ML-DFT (r2SCAN) gives aluminum antimonide deposited on a-HfO2 (remark: a learned potential made the glass) a work of separation W_sep without relaxation of 1.86 J/m².
ML-DFT (r2SCAN) predicts that Mg2Mn3InNi12 in #2 has an ωp of 3.39 eV.
ML-r2SCAN with HSE06's shift predicts that a-HfZrON (27.3 at.% Hf, 11.2 at.% Zr, 30.8 at.% O and 30.8 at.% N) (remark: a learned potential made the glass; this method failed a lab check) has an estimated Tauc gap of 3.10 eV.
ML-r2SCAN with HSE06 band edges gives the point defect N(O) in LiTaO3 in #161 (in the growth limit that most favours this defect) (remark: further charges may be stable) a formation energy (EF = Eg/2) of 1.90 eV.